Estimates for ideal, clean interfaces

NbRuSb(110) [F-43m] on a Cs2PtCl6(110) [Fm-3m] substrate by ML-estimated r2SCAN+rVV10 → work of separation 1.3 J/m²